Surrogate-model predictions

compound  space group  case  theory  remark  result
ZnSe  F-43m  Ti_int in charge state +2, zinc-blende  estimated r2SCAN  -  migration barrier 1.19 eV
ferroelectric orthorhombic HfO2  -  Te on the O site paired with Y substituting for Hf  estimated HSE06  -  pair binding energy (Te_O(0) + Y_Hf(-1) → Te_O–Y_Hf(-1)) 0.22 eV
diamond cubic Si  -  interstitial Co immediately neighbouring substitutional Br on the Si site  estimated HSE06  -  binding energy when E_F lies at the valence band's top -0.71 eV
rutile SnO2  P42/mnm  interstitial Cr beside Cl substituting for O  estimated HSE06  shallow levels aren't counted  ε(+2/+1) referenced to the valence band edge 2.15 eV
rhombohedral LaAlO3  R-3c  Cr interstitial next to interstitial Li  ML-estimated HSE06  -  binding energy (Fermi level at the valence band's top) -0.3 eV
hexagonal GaN  -  first-neighbour pair formed by a single Y atom replacing Ga and Ca on the Ga sublattice  ML-predicted HSE06  -  fixed-charge binding energy (q = 0) -0.01 eV
HfZrO4  Pc  Ge_Hf-La_Hf pair, an ordered alloy  ML-estimated HSE06  shallow levels aren't counted  E(+1/0) − E_VBM 0.58 eV
β-Ga2O3  -  Fe on interstitial sites carrying total charge +1  surrogate r2SCAN  -  migration barrier 0.14 eV
crystalline InGaZnO4, with Ga and Zn ordered in rows  -  nearest-neighbour pair of one K atom in place of a host In atom and the V_Ga defect  surrogate HSE06  -  binding energy (positive if they attract) (between neutral defects) 1.92 eV
bulk 2H-MoS2  -  nearest-neighbor pair of a Cr interstitial and a F_S substitution  ML-estimated HSE06  -  pair binding energy for a Fermi level at the conduction band's bottom 1.07 eV
tetragonal SrTiO3  -  In_Ti-Na_Sr pair  ML-predicted HSE06  -  pair binding energy for a Fermi level at the host's own trapped hole's level 0.06 eV
2H-WSe2  P63/mmc  nearest-neighbour configuration of Al occupying one W site and the Si_Se substitutional defect  estimated HSE06  shallow levels aren't counted  transition level below conduction band (-1/-2) 0.61 eV
beta-Si3N4  -  substitutional niobium on the silicon sublattice beside a carbon atom occupying a silicon site  ML-HSE06  -  fixed-charge binding energy for C_Si(0) + Nb_Si(-1) → C_Si–Nb_Si(-1) 1.68 eV
bixbyite Sc2O3  -  first-neighbour pair formed by Ge occupying one Sc site and substitutional Hf on the Sc site  estimated HSE06  -  binding energy associated with Ge_Sc(+1) + Hf_Sc(+1) → Ge_Sc–Hf_Sc(+2) -0.08 eV
rock-salt MgO  -  nearest-neighbor pair of titanium substituting for magnesium and a Ti_Mg substitution  ML-estimated HSE06  -  binding energy (positive if they attract) (Ti_Mg(+1) + Ti_Mg(+1) → Ti_Mg–Ti_Mg(+2)) -0.23 eV
zircon-type ZrSiO4  -  nearest-neighbour configuration of substitutional Cl on the O site and one Si atom in an interstitial position  estimated HSE06  -  binding energy associated with Cl_O(+1) + Si_i(+4) → Cl_O–Si_i(+5) -1.05 eV